Q: What does ML-r2SCAN+rVV10 give for C6H7N3O2 (P21/c, monoclinic)?
A: The effective mass of electrons is 5.4 m_0.